Learned estimates of DFT results for materials that may not exist

| Compound | Symmetry | Functional | Volume-specific absorption cross-section σ_abs/V of a small sphere in H₂O (700–1350 nm) [μm²/μm³] |
|---|---|---|---|
| Ba2Pt6GeBi | R-3m | ML-DFT (r2SCAN) | 6.05 |
| BaLa2Ga3 | P-1, no. 2 | ML-DFT (r2SCAN) | 5.01 |
| Ba5Ag4Ga | P4/mmm | ML-DFT (r2SCAN) | 13.9 |
| BaMgZn2In2 | P-3m1, no. 164 | ML-DFT (r2SCAN) | 4.95 |
| Tm2ZnSe | Cmcm, no. 63 | ML-DFT (r2SCAN) | 7.09 |
| SmZnPdGe2 | I-4m2 | ML-DFT (r2SCAN) | 5.59 |
| Ca2ZnRuB2 | P-4m2, no. 115 | ML-r²SCAN+rVV10 | 9.1 |
| Hf6ZnAl | P4/mmm | ML-DFT (r2SCAN) | 3.78 |
| Ni2Si3 | Pnma, no. 62 | ML-DFT (r2SCAN) | 4.67 |
| Zn4MgCa | Cmcm, no. 63 | ML-DFT (r2SCAN) | 3.01 |
| La7Sc3 | C2/m, no. 12 | ML-DFT (r2SCAN) | 3.51 |
| Ba5Li5Ag2Pd3 | C2/m, no. 12 | ML-DFT (r2SCAN) | 7.80 |
| TiCuAlGe | P4/nmm | ML-DFT (r2SCAN) | 6.20 |
| Hf2Sc7N9 | P-4n2, no. 118 | ML-DFT (r2SCAN) | 31.0 |
| Lu2Mn2Fe5Sn3 | P21/m | ML-DFT (r2SCAN) | 5.60 |
| Ta4Nb3Mg | P4/mmm, no. 123 | ML-DFT (r2SCAN) | 3.81 |
| La2PdGe3 | Fmmm, no. 69 | ML-DFT (r2SCAN) | 4.83 |
| Al4Ga3Rh15W2N12 | P4/mmm, no. 123 | ML-DFT (r2SCAN) | 5.02 |
| Ta10Ga2SbP | Cmmm, no. 65 | ML-DFT (r2SCAN) | 4.08 |
| Cu2BiAu2Al2 | C2/m, no. 12 | ML-DFT (r2SCAN) | 3.14 |
| La2Cu2MgSi3 | C2/m, no. 12 | ML-DFT (r2SCAN) | 5.02 |
| Sc2GaSn | P21/m | ML-DFT (r2SCAN) | 7.69 |
| TiNbAlB6 | P-6m2, no. 187 | ML-DFT (r2SCAN) | 4.30 |
| Ni9P4Ir2PtSe8 | Amm2, no. 38 | ML-DFT (r2SCAN) | 5.59 |
| TiRh3Ga2 | Cmme, no. 67 | ML-DFT (r2SCAN) | 4.90 |
| MgCr2Zn10 | Cmcm, no. 63 | ML-DFT (r2SCAN) | 3.15 |
| Ba4CuBe5 | P4/mmm, no. 123 | ML-DFT (r2SCAN) | 9.3 |
| BaGa | I4/mmm, no. 139 | ML-DFT (r2SCAN) | 6.04 |
| Ba8InSn2 | C2/m, no. 12 | ML-DFT (r2SCAN) | 5.93 |
| Mg6Cu2BRh9W | I4/mmm, no. 139 | ML-DFT (r2SCAN) | 5.53 |
| YSc5Rh4 | P4/mmm, no. 123 | ML-DFT (r2SCAN) | 5.72 |
| V2Co3Pt3 | Pmmm, no. 47 | ML-DFT (r2SCAN) | 2.47 |